About these data: all values are estimated by a machine-learned model of the named method and are neither calculated nor measured. Some random noise has been added.

Surrogate r2SCAN | the interface between Nb(110) and BaO-terminated BaTiO$_{3}$(001) containing 9.5 atoms of Cl per square nanometre (remark: not checked against measurements) | film-substrate work of separation (including relaxation, with the impurity remaining on the surface where it is more stable) | 0.33 J/m²
The surrogate r2SCAN data give the work of separation for a film of Pb(001) on rock salt-structured TaN(110) with a sheet density of 8.3e14 H atoms per cm² at the interface (remark: not checked against measurements) as about 0.12 J/m².
Our surrogate HSE06 estimate of the binding energy (neutral defects, positive if bound) for an yttrium–copper defect pair (Y_Ge–Cu_Si) in zinc-blende SiGe (ordered alloy) is 2.00 eV.
The table lists the surrogate r2SCAN best-site segregation energy for substitutional P at the interface of a-Al$_{2}$O$_{3}$ on Si(001) (remark: an idealized interface; a learned potential made the glass) as -0.7 eV.
According to surrogate HSE06, the association energy (neutral pair from neutral constituents, positive if bound) for Au at an interstitial site paired with Ag at an interstitial site in 2H-WSe2 equals 0.9 eV.
Surrogate r2SCAN | the Pd interstitial at the boundary between Si(111) and a film of CoSi$_{2}$ (remark: an idealized interface) | segregation energy (negative when the best interface site is more stable than a site inside the semiconductor) | about -0.60 eV
For a complex of one vacancy and one N and two B on adjoining lattice sites in diamond-cubic Ge (Fd$\bar{3}$m), the total association energy (energy released when the vacancy and all dopants come together, all species neutral) expected from surrogate HSE06 is 2.08 eV.
If surrogate HSE06 is used for the Ti_i–P_O complex in IGZO (InGaZnO4) (P2/m, #10, ordered alloy), the resulting binding energy (positive if they attract) (between neutral defects) is about 2.8 eV.
For a system consisting of a vacancy–Cu defect pair (V_Si–Cu_i) in 3C-carborundum, the surrogate HSE06 binding energy (positive if they attract) (between neutral defects) is about 6.6 eV.
Turning to the Al interstitial where TiSb meets Si(001) (remark: an idealized interface), the surrogate r2SCAN dopant segregation energy amounts to about -2.6 eV.
Q: What is the surrogate HSE06 E_bind (energy cost of separating the pair) for neutral defects for a Pt–W defect pair (Pt_i–W_i) in cubic BAs (F-43m)? A: 1.31 eV.
